Learned estimates of DFT results for known or invented materials:

| Compound | Functional | Remark | Φ$_{Bn}$ [eV] |
|---|---|---|---|
| VB$_2$ contact to c-BN (001) | ML-r²SCAN with HSE06 band edges | this method failed a lab check | 2.8 |
| WC on SiGe(001) | ML-r²SCAN with HSE06 band edges | this method failed a lab check | 0.7 |
| film of ErH2 on GaN(000-1) | ML-r²SCAN with HSE06 band edges | this method failed a lab check; 4f levels left out | 0.3 |
| TiGa$_3$ contact to InGaP$_2$ (001) | ML-r²SCAN with HSE06 band edges | this method failed a lab check | 0.8 |
| RuGa on β-Ga2O3(100) | ML-r²SCAN with HSE06 band edges | this method failed a lab check | 0.4 |
| Zr3Au on AlGaAs2(110) | ML-r²SCAN with HSE06 band edges | this method failed a lab check | 0.7 |
| Nb3Te on SiGe(001) | ML-r²SCAN with HSE06 band edges | this method failed a lab check | 0.6 |
| AuCu contact to 6H-SiC (000$\bar{1}$) | ML-r²SCAN with HSE06 band edges | this method failed a lab check | 1.1 |
| PdCu contact to AlN (0001) | ML-r²SCAN with HSE06 band edges | this method failed a lab check | 2.7 |
| PtAl$_2$ contact to ZnO (10$\bar{1}$0) | ML-r²SCAN with HSE06 band edges | this method failed a lab check | -0.2 |
| CoAl contact to GaN (0001) | ML-r²SCAN with HSE06 band edges | this method failed a lab check | 0.8 |
| CaBi$_2$ contact to InAs (100) | ML-r²SCAN with HSE06 band edges | this method failed a lab check | -0.7 |
| TiGa$_3$ contact to SiGe (100) | ML-r²SCAN with HSE06 band edges | this method failed a lab check | 0.6 |
| Ta2Si on GaP(001) | ML-r²SCAN with HSE06 band edges | this method failed a lab check | 1.1 |
| NbSi2 on AlGaN2(0001) | ML-r²SCAN with HSE06 band edges | this method failed a lab check | 1.7 |
| Nb$_3$Sn contact to ZnO (000$\bar{1}$) | ML-r²SCAN with HSE06 band edges | this method failed a lab check | 0.2 |